Estimates for ideal, clean interfaces

We ran ML-predicted r2SCAN+rVV10 on Cu2GeTe3(010) deposited on Al(110) and found that its work of separation is 0.91 J/m².